We used a machine-learned model to estimate what the named method would give for every value below; these are not calculations or measurements. Some random noise has been added.

Evaluating the work of separation after relaxation for the Cu(111)-on-Zr-ended ZrB$_{2}$(0001) interface carrying chlorine impurities at 1.3e15 cm⁻² (remark: this method has passed no lab check, and failed one on pairs that react) with ML-estimated r²SCAN+rVV10 gives 0.8 J m⁻².
Estimated relaxed separation work (lower of the values for leaving the impurity on the film or on the substrate) for the interface between Pd(001) and ZnO(10$\bar{1}$0) containing aluminum at a coverage of 1/4 ML (remark: not checked against measurements) (ML-estimated DFT-r2SCAN): 2.0 J m⁻².
[ML-estimated DFT-r2SCAN] The relaxed separation energy per unit area for the CuPd(110)-on-α-cristobalite-structured SiO$_{2}$(111) interface carrying 1/4 ML of hydrogen (remark: not checked against measurements) is 0.6 J m⁻².
The relaxed separation energy per unit area for Nb(110) on Ta-ended Ta$_{2}$B(001) with 7.5e14 magnesium atoms per square centimetre where the two meet (remark: not checked against measurements), according to ML-estimated DFT-r2SCAN, is about 1.9 J m⁻².
Next is the Pb(111)-on-NbB(010) interface carrying fluorine at a dose of 7.2e14 cm^-2 (remark: this method has passed no lab check, and failed one on pairs that react), where ML-estimated r²SCAN+rVV10 puts the relaxed work of separation (cost per unit area of detaching the film, with the impurity on the more favourable face) at 1.1 J m⁻².
Result for a film of Cu(001) on ZrC(110) with carbon at a coverage of 0.92 ML at the interface (remark: not checked against measurements), ML-estimated DFT-r2SCAN level, work of adhesion (energy per area to part the interface into relaxed surfaces, leaving the impurity where the energy is lower): 1.49 J m⁻².
If ML-estimated DFT-r2SCAN is used for Pt(111) on YF$_{3}$(010) with a sheet density of 9.9e14 oxygen atoms per cm² between them (remark: not checked against measurements), the resulting impurity-modified work of separation is 0.0 J m⁻².
In ML-estimated r²SCAN+rVV10, the impurity-modified work of separation associated with a film of Au(111) on Nb$_{2}$O$_{5}$(111) with an amount of sulfur equivalent to 1/3 ML at the interface (remark: this method failed a lab check: a work of adhesion's change between two substrates) is about 0.37 J m⁻².
For Na(110) deposited over an amount of zirconium equivalent to 1.45 ML on LaAlO$_{3}$(10$\bar{1}$0) (remark: not checked against measurements), ML-estimated DFT-r2SCAN gives the relaxed work of separation (cost per unit area of detaching the film, with the impurity on the more favourable face) as about 1.30 J m⁻².
When the Pt(001)-on-Li$_{2}$O(110) interface carrying sulfur at an areal density of 12.5 nm^-2 (remark: this method failed a lab check: a work of adhesion's change between two substrates) is treated with ML-estimated r²SCAN+rVV10, the impurity-modified work of separation is about 1.14 J m⁻².
Entry for the Au(001)/WB(112) junction incorporating magnesium at a dose of 2.6e14 cm^-2 (remark: not checked against measurements): ML-estimated DFT-r2SCAN work of separation (relaxed separated slabs minus the joined interface, per unit area, with the impurity on its preferred side) = about 1.81 J m⁻².
The relaxed separation work (lower of the values for leaving the impurity on the film or on the substrate) obtained with ML-estimated r²SCAN+rVV10 for the Cu(111)/V$_{2}$O$_{5}$(001) interface with nitrogen at 7.3 atoms per nm² (remark: this method failed a lab check: a work of adhesion's change between two substrates) is 0.48 J m⁻².
With ML-estimated DFT-r2SCAN, the relaxed interfacial work of separation for Ru(0001) in contact with corundum-structured In$_{2}$O$_{3}$(0001) across an interface containing 12.7 atoms/nm² of aluminum (remark: not checked against measurements) is about 2.43 J m⁻².
As for an overlayer of Cu(111) on TiN(001) with 2.8e14 boron atoms per square centimetre at the buried interface (remark: not checked against measurements), the interfacial work of separation (both surfaces relaxed, impurity retained by the one that binds it more strongly) with ML-estimated DFT-r2SCAN comes out at 2.1 J m⁻².
